Learned estimates of DFT results for real and hypothetical materials (not simulated directly).

Q: What does ML-HSE06 with spin–orbit coupling give for Si1−xGex (x = 0.15625)/AlAs1−xPx (x = 0.875), pseudomorphic on Ge(001) (remark: this method failed a lab check)?
A: The electron barrier from the first layer into the second is 0.22 eV.

Task: estimate the ML-r2SCAN meta-GGA result for the (131) face of Nb2 Ni1 Rh3 (Cmmm).
Answer: adsorption energy of H by r2SCAN -0.88 eV

Task: estimate the ML-r2SCAN+rVV10 result for a Th(111) (Fm-3m)/TaO2(110) (P42/mnm) junction (remark: this method failed a lab check).
Answer: work of separation 2.42 J/m²

Q: What does ML-r2SCAN meta-GGA give for Cu8 Sc1 Sn1 Y2 (I4/mmm)?
A: The mean linear thermal expansion at 300 K is 15.3 ppm/K.